Estimated by a model fitted to DFT

[ML-predicted r2SCAN+rVV10] I41/amd MoB(001)/C2/m Ni3Sn4(001): work of separation = 2.75 J/m²